Task: estimate the ML-r²SCAN+rVV10 result for monoclinic GdNbO4(010) deposited on orthorhombic V3B4(112) (remark: this method failed a lab check).
Answer: work of separation W_sep 1.5 J m⁻²